A fitted model's guesses for known or invented materials (not simulated directly).

MnPt in contact with a-SiO₂ | ML-r²SCAN (remark: a learned potential made the glass; this method failed a lab check) | effective workfunction Φ_eff: 4.62 eV